Surrogate-model predictions

We ran estimated HSE on the Si-Sr pair (Si_O–Sr_Hf) in baddeleyite-type hafnium dioxide and found that its binding energy of the complex for Si_O•••• + Sr_Hf′′ -> (Si_O–Sr_Hf)•• (positive means attraction) is 2.9 eV. When the Cd-Sr pair (Cd_Zr–Sr_Zr) in monoclinic zirconium oxide in P2₁/c, No. 14 is calculated with ML-HSE, the binding energy of the complex for Cd_Zr′ + Sr_Zr× -> (Cd_Zr–Sr_Zr)′ (positive means attraction) is 1.13 eV. When the Li-Ni pair (Liᵢ–Niᵢ) in elemental silicon is calculated with ML-HSE, the binding energy of the complex for Liᵢ• + Niᵢ× -> (Liᵢ–Niᵢ)• (positive means attraction) is 0.08 eV. We ran surrogate HSE on the vacancy-vacancy pair (V_Al–V_Al) in corundum (aluminium oxide) (remark: shallow levels aren't counted) and found that its Ec − ε(3-/4-) is 5.72 eV. We ran ML-estimated HSE on Y on Si's site next to interstitial Na in alpha-quartz SiO2 in P3221 and found that its binding energy of the complex for Fermi energy at the conduction band edge (positive means attraction) is 0.2 eV. We ran surrogate HSE on the As-vacancy pair (As_C–V_Si) in 4H-carborundum (remark: shallow levels aren't counted) and found that its ε(2-/3-) − Ev is 2.96 eV. When the S-Sb pair (S_N–Sb_Si) in β-trisilicon tetranitride is calculated with ML-estimated HSE (remark: shallow levels aren't counted), the ε(0/2-) − Ev is 4.54 eV. We ran surrogate HSE on the C-H pair (C_Hf–Hᵢ) in monoclinic ordered Hf₀.₅Zr₀.₅O₂ in Pc, No. 7 (long-range-ordered alloy) (remark: shallow levels aren't counted) and found that its ε(3-/5-) − Ev is 5.21 eV. We ran ML-HSE on the Te-Li pair (Te_O–Liᵢ) in bixbyite indium sesquioxide (remark: shallow levels aren't counted) and found that its Ec − ε(5+/3+) is 2.09 eV. When the Re-vacancy pair (Re_Zn–V_O) in zinc(II) oxide is calculated with ML-HSE (remark: shallow levels aren't counted), the Ec − ε(4+/3+) is 2.13 eV. We ran surrogate HSE on the Sn-Be pair (Sn_Ga–Beᵢ) in gallium(III) nitride (remark: shallow levels aren't counted) and found that its ε(3+/+) − Ev is 2.64 eV. We ran ML-HSE on the P-Y pair (P_O–Y_Ge) in tetragonal germanium oxide (remark: shallow levels aren't counted) and found that its Ec − ε(6+/4+) is 3.23 eV. We ran surrogate r²SCAN on Si diffusing interstitially in gallium(III) arsenide (net charge +4) and found that its migration barrier is 1.55 eV. When the La-Ti pair (La_Y–Ti_Y) in bixbyite yttrium(III) oxide is calculated with estimated HSE, the binding energy of the complex for La_Y• + Ti_Y• -> (La_Y–Ti_Y)•• (positive means attraction) is 0.2 eV.